Estimates for ideal, clean interfaces

ML-predicted r2SCAN+rVV10 predicts that the TaN-terminated TaN(10−11) (tungsten carbide structure)–Ir(111) interface (remark: this method has passed no lab check, and failed one on pairs that react) has a reversible work per unit area to separate the interface into two free surfaces of 3.83 J/m2.